Output of a DFT surrogate for possibly hypothetical materials

When Sr5AgIn4 (P4/mmm) is calculated with ML-r2SCAN, the interband ε2 (0.5 eV) is 53.
We ran ML-r2SCAN on Zr2ZnRu2Rh3 (Amm2) and found that its interband ε2 (0.5 eV) is 84.
We ran ML-r2SCAN on Mg2Pt8As (P4/mmm) and found that its interband ε2 (0.5 eV) is 56.
We ran ML-r2SCAN on Sr2Pt3AgGe4 (P-4m2) and found that its interband ε2 (0.5 eV) is 65.
We ran ML-r2SCAN on BaYAu2Ga2 (P-3m1) and found that its interband ε2 (0.5 eV) is 33.6.
When PdAuInC (I4mm) is calculated with ML-r2SCAN, the interband ε2 (0.5 eV) is 27.6.
When Sc2Ni2Ir (P4/mbm) is calculated with ML-r2SCAN, the interband ε2 (0.5 eV) is 60.
When Mg4NTe2 (I4/mmm) is calculated with ML-r2SCAN+rVV10, the interband ε2 (0.5 eV) is 12.0.
When Gd2Ge3P5IrRu4 (Pmmm) is calculated with ML-r2SCAN, the interband ε2 (0.5 eV) is 23.5.
When Sc3SiC (P4/mbm) is calculated with ML-r2SCAN, the interband ε2 (0.5 eV) is 6.1.
When Ba4Ir5Pd15Au12 (P3m1) is calculated with ML-r2SCAN, the interband ε2 (0.5 eV) is 81.
We ran ML-r2SCAN on SrPoZn17 (R3m) and found that its interband ε2 (0.5 eV) is 141.